Surrogate-model predictions

{"compound": "Ta2GaC (0001) [P63/mmc]/La2O2S (0001) [P-3m1] junction", "method": "surrogate r²SCAN+rVV10", "remark": "this method failed a lab check: work of separation", "work of separation [J/m²]": 1.69}
{"compound": "Pmmn Ag3Sn(100) on Pmc21 ScAlN2(100) [wurtzite (11-20)]", "method": "surrogate r²SCAN+rVV10", "remark": "this method failed a lab check: work of separation", "work of separation [J/m²]": 1.34}
{"compound": "interface between Cr (110) and rutile-structured IrO2 (100)", "method": "surrogate r²SCAN+rVV10", "remark": "this method has passed no lab check, and failed one on pairs that react", "work of separation [J/m²]": 4.79}
{"compound": "Fm-3m Ag(111) on Pm-3m TmIn3(100)", "method": "surrogate r²SCAN+rVV10", "work of separation [J/m²]": 1.84}
{"compound": "I4/mmm Sr3Ti2O7(001) on P4/nmm LaOBr(001)", "method": "surrogate r²SCAN+rVV10", "work of separation [J/m²]": 0.33}
{"compound": "LaGa2 (10-12) [P6/mmm]/Pb (100) [Fm-3m] junction", "method": "surrogate r²SCAN+rVV10", "work of separation [J/m²]": 1.5}
{"compound": "Al (110) [Fm-3m]/HoTl (110) [Pm-3m] junction", "method": "surrogate r²SCAN+rVV10", "work of separation [J/m²]": 1.91}
{"compound": "P6/mmm ScB2(10-11) on Pbam Ca2SnO4(010)", "method": "surrogate r²SCAN+rVV10", "remark": "this method failed a lab check: work of separation", "work of separation [J/m²]": 2.64}
{"compound": "YH2 (110) [Fm-3m]/MnTiO3 (01-12) [R-3] junction", "method": "surrogate r²SCAN+rVV10", "remark": "this method failed a lab check: work of separation", "work of separation [J/m²]": 1.9}
{"compound": "AlInP2 (112) [P-4m2] [zincblende (110)]/Li2Te (110) [Fm-3m] junction", "method": "surrogate r²SCAN+rVV10", "work of separation [J/m²]": 0.47}
{"compound": "TbHg (100) [Pm-3m]/NiB (010) [Cmcm] junction", "method": "surrogate r²SCAN+rVV10", "work of separation [J/m²]": 3.16}
{"compound": "NbSb2 (20-1) [C2/m]/Ni3N (10-11) [P6322] junction", "method": "surrogate r²SCAN+rVV10", "work of separation [J/m²]": 3.08}
{"compound": "Pnnm CaBr2(110) on R-3 BaSnF6(11-20)", "method": "surrogate r²SCAN+rVV10", "work of separation [J/m²]": 0.39}
{"compound": "PdAs2 (110) [Pa-3]/W (110) [Im-3m] junction", "method": "surrogate r²SCAN+rVV10", "work of separation [J/m²]": 3.35}
{"compound": "interface between Bi (0001) and TiSi2 (001) (C54 type)", "method": "surrogate r²SCAN+rVV10", "remark": "this method has passed no lab check, and failed one on pairs that react", "work of separation [J/m²]": 1.01}
{"compound": "SrPd2 (100) [Fd-3m]/TmMg (110) [Pm-3m] junction", "method": "surrogate r²SCAN+rVV10", "work of separation [J/m²]": 2.75}